Predictions of a model fitted to DFT for known or invented materials (not simulated directly)

| compound | method | interfacial energy [J m-2] |
|---|---|---|
| Pd2Ge on top of Si(111) | ML-r²SCAN | 0.3 |
| MoIr3 on top of AlGaAs2(001) | ML-r²SCAN | 1.3 |
| ScH2 on top of AlGaN2(0001) | ML-r²SCAN | 0.0 |
| Zr3In on top of c-BN(001) | ML-r²SCAN | 2.0 |
| ZrW2 on top of InGaP2(110) | ML-r²SCAN | -0.1 |
| VCoSi on top of diamond(001) | ML-r²SCAN | 4.4 |
| ZrPt3 on AlN(0001) | ML-r²SCAN | 2.0 |
| MgB2 on top of ZnTe(110) | ML-r²SCAN | 0.7 |
| Ti5Ge3 on top of AlAs(110) | ML-r²SCAN | 0.9 |
| ScAg4 on top of ZnO(0001) | ML-r²SCAN | -1.7 |
| LaGe on top of diamond(110) | ML-r²SCAN | 3.7 |
| VCoSi on AlGaAs2(110) | ML-r²SCAN | 1.8 |